compound  theory  remark  electron barrier [eV]
Ti2Ga3 in contact with Si(111), with H segregated at the interface  ML-r2SCAN with HSE06 band edges  this method failed a lab check  0.36
Er in contact with α-Ga2O3(0001)  ML-r2SCAN with HSE06 band edges  this method failed a lab check; 4f levels left out  -0.01
Pd5In3 in contact with InGaP2(001)  ML-r2SCAN with HSE06 band edges  this method failed a lab check  0.95
PdSn4 on c-BN(110)  ML-r2SCAN with HSE06 band edges  this method failed a lab check  2.25
VGe2 in contact with Si(110)  ML-r2SCAN with HSE06 band edges  this method failed a lab check  0.51
ErAu in contact with 6H-SiC(000-1)  ML-r2SCAN with HSE06 band edges  this method failed a lab check; 4f levels left out  1.60
Pd5In3 in contact with AlAs(110)  ML-r2SCAN with HSE06 band edges  this method failed a lab check  0.96
Sc3FeC4 in contact with N-terminated diamond(001)  ML-r2SCAN with HSE06 band edges  this method failed a lab check  3.43
ScCu2Ga on GaN(0001)  ML-r2SCAN with HSE06 band edges  this method failed a lab check  1.01
Ni3Si on InGaAs2(110)  ML-r2SCAN with HSE06 band edges  this method failed a lab check  -0.13
YIr on In2AsP(110)  ML-r2SCAN with HSE06 band edges  this method failed a lab check  -0.23
AuAl2 in contact with AlN(0001)  ML-r2SCAN with HSE06 band edges  this method failed a lab check  2.50
Hf5Sn3 on InGaP2(001)  ML-r2SCAN with HSE06 band edges  this method failed a lab check  0.81
LaSi2 in contact with ZnO(10-10)  ML-r2SCAN with HSE06 band edges  this method failed a lab check  -0.36
Ni2In in contact with GaN(10-10)  ML-r2SCAN with HSE06 band edges  this method failed a lab check  1.38
RhGe in contact with Ge(111)  ML-r2SCAN with HSE06 band edges  this method failed a lab check  0.67